{"formula": "copper oxide Cu5O4", "sg": "P-1", "case": "interchange of one Cu atom and one O atom, charge: 0", "xc": "ML-r2SCAN+U", "ΔE for site exchange of a nearby atom pair [eV]": 3.80}
{"formula": "Ca3Cu2Zn2P4", "sg": "P-3m1", "case": "Li on Zn's site", "xc": "ML-HSE06", "remark": "further charges may be stable", "trap level E_t − E_v (1-/0) [eV]": 0.02}
{"formula": "amorphous scandium hafnium yttrium oxide (Hf/(Sc+Hf+Y) = 0.33, Y/(Sc+Hf+Y) = 0.06)", "xc": "ML-r2SCAN+rVV10", "remark": "a learned potential made the glass", "mass density [g/cm3]": 6.04}
{"formula": "intermetallic LaAu2", "sg": "Imma", "xc": "ML-r2SCAN", "remark": "without LO-TO splitting", "top zone-centre optical mode [cm⁻¹]": 137}